Estimates from a network trained on simulations (not first-principles results):

Crystal  Symmetry  Method  Result
KTcN2  Cmce  ML-r2SCAN+rVV10  absorptive part of the interband relative permittivity at 2 eV 4.62
Be1 Ge1 Sr1  No. 62  ML-r2SCAN  unscreened Drude plasma frequency ħω_p 1.49 eV